# ML estimates for real and hypothetical materials

When Cd2AcRuO6 [P21/c] is calculated with ML-r2SCAN and HSE06, the static dielectric constant is 26.9.
When Rb3SmF6 [P21/c] is calculated with ML-r2SCAN and HSE06, the static dielectric constant is 7.7.
We ran ML-r2SCAN+U, with HSE06's ε∞ on MgPdF5 [C2/c] and found that its static dielectric constant is 5.77.
When Sr4ZnO5 [P-3m1] is calculated with ML-DFT (r2SCAN), the static dielectric constant is 22.9.
When SrAs [P-62m] is calculated with ML-r2SCAN and r2SCAN+rVV10, the static dielectric constant is 11.6.
We ran ML-r2SCAN+U and HSE06 on CaCu4Mn2O8 [I4/mmm] and found that its static dielectric constant is 12.2.
When Sb3AsPO8 [P2/c] is calculated with ML-r2SCAN+U and PBEsol+U, the static dielectric constant is 12.9.
We ran ML-DFT (r2SCAN) on TlSO2F [P21/m] and found that its static dielectric constant is 14.7.
We ran ML-r2SCAN and r2SCAN+rVV10 on Li2Al6Cu6Ge3P6 [P-1] and found that its static dielectric constant is 19.6.
When CsSmP2S6 [P21] is calculated with ML-r2SCAN+rVV10, the static dielectric constant is 8.0.
When KY(SeO4)2 [I-4] is calculated with ML-DFT (r2SCAN), the static dielectric constant is 10.5.
We ran ML-r2SCAN and r2SCAN+rVV10 on Ag2HgSnSe4 [I-4] and found that its static dielectric constant is 15.6.